Surrogate-model predictions

trigonal AgScSe2(0001)/tetragonal copper indium sulfide (101) junction by ML-estimated r2SCAN+rVV10 -> work of separation per unit area 0.75 J/m²